These calculated values have been blurred a little, so none is exact

approximate r2SCAN gives the 0 state of Cr in interstitial configuration in BN (zinc-blende) (remark: At the highest saddle the closed shell isn't the lowest electronic state) an energy barrier for diffusion (excluding formation) (in all three dimensions) of 4.47 eV.